ML estimates for real and hypothetical materials

Tb2MgS4 (space group Pm-3), temperature: 300
functional: ML-r²SCAN
mean κ_lat at 300 K with no phonon–isotope scattering (r2SCAN phonon BTE): 4.4 W/(m K)

ZnSr5N4 (space group Pmmn, #59), absolute temperature 300 K
functional: ML-r²SCAN
monoisotopic lattice thermal conductivity: 3.12 W/(m K)

CaIn2O4 (space group R-3), at 300 K
functional: ML-r²SCAN
monoisotopic lattice thermal conductivity: 5.4 W/(m K)

V3Ti3Ba6N13 (space group C2, #5), absolute temperature 300 K
functional: ML-r²SCAN
monoisotopic lattice thermal conductivity: 2.14 W/(m K)

NiCoNb2Sc2Y2O12 (space group Fm-3m, #225), absolute temperature 300 K
functional: ML-r2SCAN+U
monoisotopic lattice thermal conductivity: 3.03 W/(m K)

Cd2Ca8Si7O24 (space group C2/m, #12), absolute temperature 300 K
functional: ML-r²SCAN
monoisotopic lattice thermal conductivity: 1.47 W/(m K)

Bi3B6O14 (space group P1, #1), absolute temperature 300 K
functional: ML-r²SCAN
monoisotopic lattice thermal conductivity: 2.50 W/(m K)

LuTiO3Cl (space group C2/m), at 300 K
functional: ML-r2SCAN+U
monoisotopic lattice thermal conductivity: 4.0 W/(m K)

CaAs2O4 (space group P42/mbc, #135), absolute temperature 300 K
functional: ML-r2SCAN+U
monoisotopic lattice thermal conductivity: 3.3 W/(m K)

WY2Ca3Ba2O11 (space group P21/c, #14)
functional: ML-r²SCAN
mean κ_lat at 300 K with no phonon–isotope scattering (r2SCAN phonon BTE): 1.77 W/(m K)

TiNa8S6 (space group P63cm, #185)
functional: ML-r²SCAN
mean κ_lat at 300 K with no phonon–isotope scattering (r2SCAN phonon BTE): 1.49 W/(m K)

Bi4Pm2Te4O5 (space group I4/mmm, #139), absolute temperature 300 K
functional: ML-r²SCAN
monoisotopic lattice thermal conductivity: 1.77 W/(m K)

In10Sb3P7 (space group P21/c, #14), absolute temperature 300 K
functional: ML-r2SCAN+rVV10
monoisotopic lattice thermal conductivity: 3.02 W/(m K)

MgCd2P2 (space group P42/nmc), temperature: 300
functional: ML-r2SCAN+rVV10
mean κ_lat at 300 K with no phonon–isotope scattering (r2SCAN phonon BTE): 1.16 W/(m K)

Ra6TmAc(BO3)6 (space group R-3), at 300 K
functional: ML-r²SCAN
monoisotopic lattice thermal conductivity: 0.94 W/(m K)

Ag2BeGeTe3S (space group P2/c, #13), absolute temperature 300 K
functional: ML-r2SCAN+rVV10
monoisotopic lattice thermal conductivity: 0.66 W/(m K)

Ta2Zn2O7 (space group Fd-3m, #227), absolute temperature 300 K
functional: ML-r²SCAN
monoisotopic lattice thermal conductivity: 1.85 W/(m K)

InNaK2Sb2 (space group Cmce, #64), absolute temperature 300 K
functional: ML-r²SCAN
monoisotopic lattice thermal conductivity: 1.28 W/(m K)

YSbO4 (space group C2/c, #15), absolute temperature 300 K
functional: ML-r²SCAN
monoisotopic lattice thermal conductivity: 7.1 W/(m K)

Sm2O2SnN2 (space group P-3m1, #164), absolute temperature 300 K
functional: ML-r²SCAN
monoisotopic lattice thermal conductivity: 11.1 W/(m K)

silicon monoxide (SiO) (space group Cmc21, #36)
functional: ML-r2SCAN+rVV10
mean κ_lat at 300 K with no phonon–isotope scattering (r2SCAN phonon BTE): 18.4 W/(m K)

SnCsAs (space group P63mc, #186)
functional: ML-r2SCAN+rVV10
mean κ_lat at 300 K with no phonon–isotope scattering (r2SCAN phonon BTE): 2.46 W/(m K)

Al2ScN3 (space group P63mc, #186), temperature: 300
functional: ML-r²SCAN
mean κ_lat at 300 K with no phonon–isotope scattering (r2SCAN phonon BTE): 82 W/(m K)

NiSiAsP (space group I212121, #24)
functional: ML-r2SCAN+rVV10
mean κ_lat at 300 K with no phonon–isotope scattering (r2SCAN phonon BTE): 16.4 W/(m K)